Surrogate-model predictions

## Nb5Se4(110) [I4/m] on FePt(101) [P4/mmm]
ML-estimated r²SCAN+rVV10 results
work of separation: 1.96 J/m²